Approximate values from a learned model for known or invented materials (not calculations).

ML-r2SCAN+rVV10 with HSE06 band edges gives a MnIr (112) (P4/mmm)/BaMg$_{2}$As$_{2}$ (0001) (P-3m1) stack, fit 2 (remark: this method failed a lab check) an electron barrier of 0.46 eV.
ML-r2SCAN gives hafnium trialuminide (space group Pm-3m, no. 221) a predicted band gap of 0.00 eV.
ML-r2SCAN with HSE06's shift gives Al-Te-O-N glass (cation ratio Al:Te = 66:34, N/(N+O) = 0.28) (remark: a learned potential made the glass; this method failed a lab check) a predicted Tauc gap of 3.43 eV.
ML-r2SCAN gives Cr–Te glass (84 at.% Cr and 16 at.% Te) (remark: a learned potential made the glass; the modulus is about 15% above a fully relaxed glass's) a Young's modulus of 79 GPa.
ML-r2SCAN+rVV10 with HSE06 band edges gives a film of Mg (0001) on CaO (110) an electron barrier of 1.29 eV.
ML-r2SCAN predicts that Ge$_{0.75}$Al$_{0.25}$O$_{x}$ glass (remark: a learned potential made the glass) has a predicted gap with tail states of 3.63 eV.
ML-r2SCAN+rVV10 with HSE06 band edges predicts that a NbPd$_{3}$ (001) (I4/mmm)/K$_{2}$SnCl$_{6}$ (110) (Fm-3m) stack (remark: this method failed a lab check) has an electron barrier of 0.00 eV.
ML-r2SCAN with HSE06 band edges gives ZrVSi on Si(001), with segregated C (remark: this method failed a lab check) an electron barrier of 0.32 eV.
ML-RPBE gives the (130) facet of HfTaB$_{3}$ (space group Cmcm, no. 63) an adsorption energy of O by RPBE of -2.12 eV.
ML-r2SCAN+rVV10 gives W and Zn on each other's sites in ZnMoWSe6 (space group P21212) (charge: 0) an energy to exchange two nearby atoms of 2.85 eV.
ML-r2SCAN predicts that the (100) facet of TiNi$_{3}$ (space group I-43m, no. 217) has a work function of 4.57 eV.
ML-r2SCAN gives a film of Pt$_{3}$Ir on a-HfSiO$_{4}$, with 7 O/nm² at the interface (remark: a learned potential made the glass; this method failed a lab check) an effective work function of 6.49 eV.
ML-r2SCAN+rVV10 with HSE06 band edges gives the point defect O$_{i}$ in BaSrCaWO$_{6}$ (space group P222, no. 16) (remark: further charges may be stable) a transition level above valence band (+1/0) of 1.25 eV.
ML-HSE06 gives the (10-10) facet of ordered Hg$_{0.6}$Cd$_{0.4}$Te (space group P3$_{2}$21, no. 154) (from the bulk band edges) an ionization energy of 5.35 eV.
ML-HSE06 + spin-orbit coupling gives the junction between AlAsP (31.25% P) and Si (substrate: GaP(001)) (remark: this method failed a lab check) a hole barrier from the first layer into the second of -0.27 eV.
ML-r2SCAN+rVV10 gives YbAlTe$_{2}$ (space group Pm, no. 6) a predicted band gap of 0.00 eV.
ML-r2SCAN+rVV10 predicts that a SiC (110) (F-43m)/GaP (110) (F-43m) junction (remark: this method failed a lab check) has a work of separation of 2.23 J/m².
ML-r2SCAN+rVV10 with HSE06 band edges predicts that Pt (110)/ML MoSe$_{2}$ (remark: this method failed a lab check) has an electron barrier of 0.94 eV.
ML-r2SCAN+rVV10 gives Ra$_{3}$In$_{4}$O$_{9}$ (space group R-3, no. 148) a bulk modulus of 122 GPa.
ML-PBEsol gives the (100) facet of ZrZn$_{11}$Ga (space group C2/m, no. 12) a surface energy of 1.12 J/m2.
ML-HSE06 predicts that LiZrIrGe (space group F-43m, no. 216) has a predicted band gap of 2.09 eV.
ML-r2SCAN predicts that MgTa$_{3}$Ru$_{4}$ (space group I4/mmm, no. 139) has a phonon-limited resistivity at 300 K of 34.8 μΩ cm.
ML-r2SCAN predicts that a neutral Pb vacancy defect in Cu2Ce8PbO20 (space group I4_1/a) (lead chemical potential at its upper limit) has a formation energy of 5.43 eV.
ML-PBEsol gives LiSr2AlSi2 (space group Ibam) a predicted band gap of 0.00 eV.